Estimates from a network trained on simulations for materials that may not exist (not simulated directly).

TiSe (I41md), (110) surface / ML-r2SCAN / vacuum work function 3.40 eV
tetragonal Sc1 Sn1 Th1(001) surface (No. 139) / ML-r2SCAN / vacuum work function 2.85 eV
orthorhombic Au3 Hf2(170) surface (No. 63) / ML-r2SCAN / vacuum work function 4.26 eV
tetragonal Ru2 Ti1 V2(107) surface (No. 139) / ML-r2SCAN / vacuum work function 4.19 eV
Ni3Si4 (Pnma), (100) surface / ML-r2SCAN / vacuum work function 4.82 eV
orthorhombic Ir2 Ru1(001) surface (No. 63) / ML-r2SCAN / vacuum work function 5.41 eV
orthorhombic Fe2 Ge1 Ti1(171) surface (No. 63) / ML-r2SCAN / vacuum work function 4.38 eV
orthorhombic S1 Te2 Y3(010) surface (No. 71) / ML-r2SCAN / vacuum work function 2.83 eV